At the ML-r2SCAN with HSE06's shift level, amorphous Hf0.96Si0.04O2 (remark: a learned potential made the glass; this method failed a lab check) shows an estimated Tauc gap of 5.5 eV.
According to ML-r2SCAN with HSE06's shift, amorphous Ti0.53Ta0.34Zr0.13OxNy (N/(N+O) = 0.41) (remark: a learned potential made the glass; this method failed a lab check) has an estimated Tauc gap of 3.1 eV.
At the ML-r2SCAN with HSE06's shift level, amorphous Al93Zr7 oxynitride with 19% N (remark: a learned potential made the glass; this method failed a lab check) shows an estimated Tauc gap of 4.7 eV.
At the ML-r2SCAN with HSE06's shift level, amorphous Si0.34Ti0.3Ga0.19Zn0.17O1.735 (remark: a learned potential made the glass; this method failed a lab check) shows an estimated Tauc gap of 4.5 eV.
According to ML-r2SCAN with HSE06's shift, amorphous Ba0.49Hf0.44La0.07OxNy (N/(N+O) = 0.5) (remark: a learned potential made the glass; this method failed a lab check) has an estimated Tauc gap of 2.9 eV.
According to ML-r2SCAN with HSE06's shift, amorphous B0.93Zn0.07O1.465 (remark: a learned potential made the glass; this method failed a lab check) has an estimated Tauc gap of 7.2 eV.
At the ML-r2SCAN with HSE06's shift level, amorphous Zr0.72Nb0.15La0.08Pb0.05O1.985 (remark: a learned potential made the glass; this method failed a lab check) shows an estimated Tauc gap of 4.4 eV.
According to ML-r2SCAN with HSE06's shift, amorphous Al0.48Ti0.34La0.18O1.67 (remark: a learned potential made the glass; this method failed a lab check) has an estimated Tauc gap of 4.5 eV.
At the ML-r2SCAN with HSE06's shift level, amorphous Mo77Si23 oxide (remark: a learned potential made the glass; this method failed a lab check) shows an estimated Tauc gap of 4.0 eV.
According to ML-r2SCAN with HSE06's shift, amorphous Ti0.47Zn0.37Ba0.1Ta0.06O1.56 (remark: a learned potential made the glass; this method failed a lab check) has an estimated Tauc gap of 4.2 eV.
According to ML-r2SCAN with HSE06's shift, amorphous Ge22Se11Si39Te28 (remark: a learned potential made the glass; this method failed a lab check) has an estimated Tauc gap of 0.9 eV.
At the ML-r2SCAN with HSE06's shift level, amorphous S73Si27 (remark: a learned potential made the glass; this method failed a lab check) shows an estimated Tauc gap of 3.3 eV.